Rough figures, taken from calculations and perturbed at random

{"formula": "hexagonal GaN", "case": "Al in place of one Ga atom paired with a V_N vacancy", "xc": "approximate HSE06", "binding energy of the complex formed via Al_Ga(0) + v_N(+1) → Al_Ga–v_N(+1) [eV]": -0.02}
{"formula": "alpha-Al2O3", "sg": "R-3c", "case": "nearest-neighbor pair of zirconium in place of one aluminum atom and a titanium atom occupying an aluminum site", "xc": "approximate HSE06", "Fermi-level-dependent binding energy at mid-gap [eV]": 0.19}
{"formula": "wurtzite ZnO", "case": "Sn-on-Zn substitution directly beside a single Li atom replacing Zn", "xc": "approximate HSE06", "remark": "a level of Li_Zn(0) may be missing; Li_Zn probably holds its hole too weakly here", "binding energy for E_F pinned at the valence band's top [eV]": 0.72}
{"formula": "zinc-blende GaP", "case": "S atom occupying a P site beside a S atom occupying a P site", "xc": "approximate HSE06", "remark": "the host may rearrange around S_P–S_P(0)", "fixed-charge binding energy for S_P(+1) + S_P(+1) + 2 e⁻ → S_P–S_P(0) [eV]": 0.92}
{"formula": "bixbyite In2O3", "case": "Al_In-N_O complex", "xc": "approximate HSE06", "remark": "the host may rearrange around Al_In–N_O(+3)", "binding energy (positive if they attract) (Al_In(0) + N_O(+3) → Al_In–N_O(+3)) [eV]": 1.1}
{"formula": "β-Si3N4", "case": "B replacing a Si atom next to Hf on the Si site", "xc": "approximate HSE06", "remark": "some electrons of B_Si–Hf_Si(-3) may be the host's own; some electrons of Hf_Si(-2) may be the host's own", "pair binding energy at total charge -3 [eV]": -0.53}
{"formula": "alpha-quartz SiO2", "case": "C on Si's site next to interstitial O", "xc": "approximate HSE06", "E_B (neutral) [eV]": 1.31}
{"formula": "β-Ga2O3", "case": "V_O vacancy beside a F atom occupying an O site", "xc": "approximate HSE06", "energy lowering upon pairing, F_O(+1) + v_O(0) → F_O–v_O(+1) [eV]": 0.05}
{"formula": "monoclinic ZrO2", "sg": "P21/c", "case": "La on the Zr sublattice as a nearest neighbour of Ga on the Zr sublattice", "xc": "approximate HSE06", "remark": "the host may rearrange around Ga_Zr–La_Zr(0)", "binding energy (positive if they attract) (Ga_Zr(0) + La_Zr(0) → Ga_Zr–La_Zr(0)) [eV]": 1.76}
{"formula": "monoclinic HfO2", "case": "nearest-neighbor pair of a W atom occupying a Hf site and a Si atom occupying a Hf site", "xc": "approximate HSE06", "charge-conserving binding energy for Si_Hf(0) + W_Hf(+1) → Si_Hf–W_Hf(+1) [eV]": 0.51}
{"formula": "2H-WS2", "sg": "P63/mmc", "case": "Ta_W-V_W complex", "xc": "approximate HSE06", "Fermi-level-dependent binding energy at mid-gap [eV]": 0.4}
{"formula": "zinc-blende GaAs", "case": "Te on As's site next to interstitial H", "xc": "approximate HSE06", "energy gain upon Te_As(+1) + H_i(+1) → Te_As–H_i(+2) [eV]": -0.42}